Rough figures, taken from calculations and perturbed at random

approximate HSE06 gives the 1NN complex of a single C atom replacing O with substitutional C on the O site in monoclinic HfO2 in P21/c (remark: a level of C_O–C_O may be missing) an energy of the +1/0 transition below the conduction band bottom of 1.47 eV. approximate HSE06 gives a complex of O replacing a N atom and Sn in place of one Ga atom in wurtzite GaN in P63mc a binding energy (Fermi level at mid-gap) of -0.37 eV. approximate r2SCAN predicts that the interstitial Cu atom, q = +1 in Ga2O3 in C2/m (β-phase) has a long-range migration barrier (along [0 1 0]) of 0.34 eV. approximate HSE06 gives F hopping via vacancies in Sc2O3 in Ia-3 (bixbyite, on O's site, paired with a vacancy of O, charge +1) (remark: At the highest saddle the closed shell isn't the lowest electronic state) a kinetic barrier to long-range diffusion (in all three dimensions) of 3 eV. approximate r2SCAN gives interstitial Ge atoms, q = 0 in zinc-blende GaAs a kinetic barrier to long-range diffusion (in all three dimensions) of 0.85 eV. approximate HSE06 predicts that Ge at an In site paired with a F atom at an interstitial site in bixbyite In2O3 (remark: Ge_In–F_i can rearrange into a lower defect; F_i can rearrange into a lower defect) has a binding energy (positive if they attract) (Ge_In(+1) + F_i(0) → Ge_In–F_i(+1)) of 0.73 eV. approximate HSE06 gives a vacancy left by a missing Te atom and substitutional Ga on the Cd site side by side in zinc-blende CdTe in F-43m a pair binding energy at total charge +3 of -1.2 eV. approximate r2SCAN predicts that vacancy-mediated N diffusion in GeO2 in P3121 (α-quartz, on O's site, paired with a vacancy of O, charge -1) (remark: At the highest saddle the closed shell isn't the lowest electronic state) has a diffusion barrier (in all three dimensions) of 3.37 eV. approximate HSE06 hybrid DFT gives a vanadium-for-silicon substitution next to a fluorine interstitial in 4H-silicon carbide an association energy (> 0 is attractive) for neutral pair from neutral constituents of 2.54 eV. approximate HSE06 gives the nearest-neighbour configuration of the As-on-Si substitution and a vacancy on the O sublattice in α-quartz SiO2 in P3221 a pair binding energy (As_Si(0) + v_O(0) → As_Si–v_O(0)) of 2.2 eV. approximate HSE06 gives a single Se atom replacing Si adjacent to the Se_Si substitutional defect in diamond cubic Si a ε(+1/0) − E_V of 1.06 eV. approximate HSE06 predicts that the nearest-neighbour pair of one Al atom in place of a host Zr atom and Ga on the Hf sublattice in Hf0.5Zr0.5O2 in hafnia's polar orthorhombic form, with Hf and Zr in alternate (001) planes (remark: some electrons of Al_Zr–Ga_Hf(-4) may be the host's own; the host may rearrange around Al_Zr–Ga_Hf(-4); some electrons of Ga_Hf(-3) may be the host's own; the host may rearrange around Ga_Hf(-3)) has a binding energy of the pair in charge state -4 of -0.37 eV. approximate HSE06 predicts that a vacancy on the magnesium site beside substitutional lithium on the magnesium sublattice in rock-salt MgO has a binding energy (positive if they attract) (between neutral defects) of 1.6 eV. approximate HSE06 gives a vacancy of O next to interstitial H in monoclinic ZrO2 a stabilization energy of the pair in v_O(0) + H_i(-1) → v_O–H_i(-1) of 0.74 eV. approximate HSE06 predicts that an extra, interstitial C atom beside a C_i interstitial in C in Fd-3m has an energy of the 0/-1 transition above the valence band top of 4.87 eV. approximate r2SCAN gives Al migration by the vacancy mechanism in Ni in Fm-3m (fcc, on Ni's site, paired with a vacancy of Ni) a migration energy (in all three dimensions) of 1.49 eV. approximate r2SCAN gives Zn substituting Ca and migrating via a Ca vacancy [-2] in CaF2 (fluorite-type) a diffusion barrier (in all three dimensions) of 1.7 eV. approximate HSE06 predicts that interstitially diffusing Br in charge state -1 in BN (hexagonal) has a diffusion barrier (within the (0 0 1) plane) of 0.21 eV. approximate HSE06 predicts that the Sn_Ge-V_Si pair in zinc-blende SiGe in F-43m (an ordered alloy) (remark: Sn_Ge(0) can rearrange into a lower defect) has a Fermi-level-dependent binding energy at the conduction band's bottom of 1.26 eV. approximate HSE06 gives a nearest-neighbor pair of a vacant O site and Hf at a La site in A-La2O3 a complex binding energy, Hf_La(-1) + v_O(-2) → Hf_La–v_O(-3) of 0.43 eV. approximate HSE06 gives substitutional oxygen on the sulfur sublattice paired with phosphorus on the sulfur site in 2H-MoS2 a binding energy for E_F pinned at the valence band's top of -0.13 eV. approximate r2SCAN predicts that Mg_Ti + V_Ti complex in the -6 charge state in TiO2 (rutile) (remark: 1 of the search's elastic bands or relaxations gave no result, which could hide a lower path; The guest and the vacancy have formal charges of one sign, so they may repel, and be kept together only by the definition) has an energy barrier for diffusion (excluding formation) (in all three dimensions) of 1.51 eV. approximate HSE06 gives Zr_Al with a neighbouring V_Al in charge state -2 in AlAs (zinc-blende) a migration enthalpy (in all three dimensions) of 2.15 eV. approximate HSE06 gives substitutional N on the O sublattice paired with a Ga vacancy in crystalline InGaZnO4, with Ga and Zn ordered in rows (remark: the host may rearrange around N_O–v_Ga(+2); the host may rearrange around N_O(+2); the host may rearrange around v_Ga(0); v_Ga can rearrange into a lower defect) a pair binding energy at total charge +2 of 5.66 eV.